# Neural-network predictions for known or invented materials (not simulated directly)

crystal & space group & functional & formation energy [eV/atom] \\
\hline
CaO6V2 & C2/m, #12 & ML-r2SCAN+D4 & -2.8 \\
CsK4P6Sb & P212121, #19 & ML-r2SCAN+rVV10 & -0.5 \\